non-crystalline Al–Zr–Si–O (23 at.% Al, 8.9 at.% Zr, 5.2 at.% Si and 62.8 at.% O) | ML-r²SCAN+rVV10 (remark: a learned potential made the glass) | formation energy: -3.3 eV/atom
tetragonal AgMg2AlSe4 (I-42m), beryllium atom occupying an aluminum lattice site | ML-r²SCAN+rVV10 with HSE06 band edges (remark: further charges may be stable) | transition level above valence band (0/-1): 0.7 eV
non-crystalline Si–Sn–Bi–O (14.2 at.% Si, 12.8 at.% Sn, 7.6 at.% Bi and 65.4 at.% O) | ML-r²SCAN+rVV10 (remark: a learned potential made the glass) | density: 5.2 g/cm³
tetragonal Ti8CoCu3 (P4/mmm) | ML-r²SCAN | formation energy: -0.1 eV/atom
amorphous Ga41Hf35La24 oxynitride with 12% N | ML-r²SCAN (remark: a learned potential made the glass) | static dielectric constant: 18
tetragonal ZrTiCu (P4/nmm) | ML-r²SCAN | shear modulus: 52 GPa
monoclinic Cu2TeS3 (P21/c) | ML-r²SCAN+rVV10 | formation energy: -0.1 eV/atom
In0.5Al0.5As/In0.125Al0.875As0.5625Sb0.4375 on In0.5Ga0.5As(001) | ML-HSE06 with spin–orbit coupling (remark: this method failed a lab check) | electron barrier from the first layer into the second: 0.4 eV
orthorhombic In3BaAg2O9 (Pmmm) | ML-r²SCAN | plasma frequency: 1.6 eV
Hg in the Ag matrix (T = 400 K) | ML-r²SCAN | free energy of segregation to grain boundaries: -0.2 eV
Nb2CS2/monolayer BiOI | ML-r²SCAN+rVV10 | unrelaxed work of separation: 0.3 J/m²
2L-ZrTeSe4 | ML-r²SCAN+rVV10 (remark: this method failed a lab check) | work of separation: 0.27 J/m²
orthorhombic MgCd2Se3 (Imm2), at a temperature of 300 K | ML-r²SCAN+rVV10 | isotopically pure lattice thermal conductivity: 5 W/(m K)
film of cubic NaF(100) on monoclinic Cu2GeS3(010) | ML-r²SCAN+rVV10 with HSE06 band edges | valence offset (film less substrate): -4.3 eV
tetragonal AgZn2GaSe4 (I-4) | ML-r²SCAN | mean electron effective mass: 0.12 m_e
amorphous Ir93B7 oxide | ML-r²SCAN+rVV10 (remark: a learned potential made the glass) | Young's modulus: 87 GPa
tetragonal V5Ge3(301) surface (I4/mcm) | ML-r²SCAN | work function: 4.3 eV
TiC/AlGaN2(000-1) contact | ML-r²SCAN with HSE06 band edges (remark: this method failed a lab check) | electron barrier: 0.9 eV
orthorhombic Ag2ZnF4 (Pmn21) | ML-r²SCAN and r²SCAN+rVV10 | electronic permittivity: 3.1
rhombohedral Ca4MgTe5 (R-3m), neutral vacancy on the tellurium sublattice, Te-rich | ML-r²SCAN | formation energy: 4.2 eV
monoclinic Na2WO4 (C2/m) | ML-HSE (remark: without LO-TO splitting) | highest zone-center phonon frequency: 969 cm-1
trigonal Na2Nb3Ir2CN (P3112) | ML-r²SCAN | formation energy: -0.5 eV/atom
rhombohedral Mg2Ti3Pd23 (R-3m), (Ti_Mg + Mg_Ti) defect complex, charge: 0 | ML-r²SCAN | energy to exchange two nearby atoms: 0.1 eV
cubic Zn8TeSe7 (F-43m), zinc vacancy (V_{Zn}) diffusion, ion charge: 2, path: the easiest | ML-HSE06 on a learned potential's paths | migration barrier: 1.2 eV